Predictions of a model fitted to DFT for materials that may not exist.

## Na21Ta2Sn7Se33 in P3
ML-r2SCAN+rVV10 results
elastic constant (C11): 42 GPa

## Li2TaO3 in P2_1/m
ML-r²SCAN results
elastic constant (C11): 243 GPa

## Y6Ta10Al25 in Fm-3m
ML-r²SCAN results
elastic constant (C11): 229 GPa

## CaMgH4 in Cmc21
ML-r²SCAN results
elastic constant (C11): 100 GPa

## CaZrGa2 in P4/mmm
ML-r²SCAN results
elastic constant (C11): 96 GPa

## Ta6Fe3Te20 in Imm2
ML-r2SCAN+rVV10 results
elastic constant (C11): 72 GPa

## Zr3Ti in P63/mmc
ML-r²SCAN results
elastic constant (C11): 158 GPa

## Ba2MnBiAs in Cmc21
ML-r2SCAN+rVV10 results
elastic constant (C11): 63 GPa

## BaLa7Fe5Ni3O24 in C2/m
ML-r2SCAN+U results
elastic constant (C11): 288 GPa

## NpScCrSnS4 in P6_3/mmc
ML-r²SCAN results
elastic constant (C11): 114 GPa

## AuTi2In4 in C2/m
ML-r²SCAN results
elastic constant (C11): 134 GPa

## AlPSe4 in I-4
ML-r2SCAN+rVV10 results
elastic constant (C11): 45 GPa

## HfPd3 in Pm-3m
ML-r²SCAN results
elastic constant (C11): 294 GPa

## Y3La5O12 in I-43m
ML-r²SCAN results
elastic constant (C11): 190 GPa

## Zr9Cr4Fe in P63/mmc
ML-r²SCAN results
elastic constant (C11): 139 GPa

## Ba5(AsO4)2(SO4)S in Pm
ML-r²SCAN results
elastic constant (C11): 91 GPa

## Tl2In2AgF15 in Pnnm
ML-r2SCAN+rVV10 results
elastic constant (C11): 69 GPa

## PmPd2Pb in Fm-3m
ML-r²SCAN results
elastic constant (C11): 127 GPa

## RhZrAg in P4/mmm
ML-r²SCAN results
elastic constant (C11): 182 GPa

## Ca2InGa4Se3 in P-4m2
ML-r²SCAN results
elastic constant (C11): 80 GPa

## Y2MoGaC in P4/mmm
ML-r²SCAN results
elastic constant (C11): 219 GPa

## LaMg2RhIn in I4mm
ML-r²SCAN results
elastic constant (C11): 79 GPa

## TiPt6Ge in Fm-3m
ML-r²SCAN results
elastic constant (C11): 329 GPa

## Ni2Pt5 in C2/c
ML-r²SCAN results
elastic constant (C11): 348 GPa

## YLaGe2 in Cmcm
ML-r²SCAN results
elastic constant (C11): 131 GPa

## BaSnF6 in R-3m
ML-r²SCAN results
elastic constant (C11): 89 GPa

## Li5Eu4Si4O16F in I-4
ML-r²SCAN results
elastic constant (C11): 187 GPa

## C9H11GaO2S in P-1
ML-r2SCAN+rVV10 results
elastic constant (C11): 17 GPa

## Ba3Y5 in Cmmm
ML-r²SCAN results
elastic constant (C11): 35 GPa

## HfMn2SiPd12 in P-3m1
ML-r²SCAN results
elastic constant (C11): 247 GPa

## Li2Ca2Si2O7 in P-42m
ML-r²SCAN results
elastic constant (C11): 178 GPa

## KGaTe2 in I4/mcm
ML-r2SCAN+rVV10 results
elastic constant (C11): 35 GPa